Surrogate-model predictions

With surrogate r²SCAN+rVV10, we obtain for the ZrTe2(0001)/BaCu2S2(101) interface (remark: this method failed a lab check: work of separation) a work of separation of 0.51 J/m².
With surrogate r²SCAN+rVV10, we obtain for Fm-3m MgS(100) on P-3m1 CaCd2P2(0001) a work of separation of 0.62 J/m².
With surrogate r²SCAN+rVV10, we obtain for the AgBr(100)/Sr3Sn2O7(100) interface a work of separation of 0.97 J/m².
With surrogate r²SCAN+rVV10, we obtain for the TaN(10-10) (P-6m2)/Sr2Nb2O7(010) interface (remark: this method failed a lab check: work of separation) a work of separation of 0.88 J/m².
Calculations on NiAl(110)/Y2Si2O7(111) with surrogate r²SCAN+rVV10 (remark: this method failed a lab check: a work of adhesion's change between two substrates) yield a work of separation of 0.93 J/m².
Calculations on the LaZn5(11-21)/Y2Ge2O7(001) interface with surrogate r²SCAN+rVV10 (remark: this method failed a lab check: work of separation) yield a work of separation of 1.29 J/m².
Calculations on the YN(100)/FeAs2(001) interface with surrogate r²SCAN+rVV10 yield a work of separation of 1.31 J/m².
Calculations on the Ti2GaC(0001)/YbIn(111) interface with surrogate r²SCAN+rVV10 yield a work of separation of 3.02 J/m².
With surrogate r²SCAN+rVV10, we obtain for I4/mmm NbGa3(001) on Pnnm Zr2Se(100) a work of separation of 2.25 J/m².
With surrogate r²SCAN+rVV10, we obtain for Cmcm TiSi2(021) on P63/mmc Cr2AlC(0001) a work of separation of 4.53 J/m².
With surrogate r²SCAN+rVV10, we obtain for the NiAl(111)/CaGeN2(110) interface (remark: this method failed a lab check: work of separation) a work of separation of 2.23 J/m².
Calculations on I-42d CuAlSe2(101) on I-42d ZnCN2(110) with surrogate r²SCAN+rVV10 yield a work of separation of 1.23 J/m².
Calculations on Cmcm ScGe(001) on P6/mmm YCu5(10-10) with surrogate r²SCAN+rVV10 yield a work of separation of 2.42 J/m².
Calculations on P6/mmm ThIr5(10-10) on I4/mmm Bi2O2Se(112) with surrogate r²SCAN+rVV10 (remark: this method failed a lab check: work of separation) yield a work of separation of 2.45 J/m².
With surrogate r²SCAN+rVV10, we obtain for the AgGaS2(110)/Li2O(111) interface a work of separation of 0.28 J/m².
Calculations on the YGe3(001)/LaPd3(111) interface with surrogate r²SCAN+rVV10 yield a work of separation of 2.2 J/m².
Calculations on the ScPt3(110)/Ta3Al2C(110) interface with surrogate r²SCAN+rVV10 yield a work of separation of 5.21 J/m².
Calculations on the Ni(100)/ZrSi2(010) interface with surrogate r²SCAN+rVV10 yield a work of separation of 5.02 J/m².
Calculations on the Nd2O2Se(0001)/K3Sb(10-10) interface with surrogate r²SCAN+rVV10 yield a work of separation of 0.35 J/m².
Calculations on the NbP(001)/SiC(110) (F-43m) interface with surrogate r²SCAN+rVV10 (remark: this method failed a lab check: work of separation) yield a work of separation of 3.85 J/m².
With surrogate r²SCAN+rVV10, we obtain for the ScGe2(021)/ErMg(100) interface a work of separation of 2.81 J/m².
Calculations on P63/mmc Be(10-10) on P63/mmc Co(10-11) with surrogate r²SCAN+rVV10 yield a work of separation of 4.43 J/m².
Calculations on the ScPd3(100)/WSe2(0001) interface with surrogate r²SCAN+rVV10 (remark: this method failed a lab check: work of separation) yield a work of separation of 1.31 J/m².
Calculations on the SbI3(01-12)/Ba2ZrO4(110) interface with surrogate r²SCAN+rVV10 yield a work of separation of 0.64 J/m².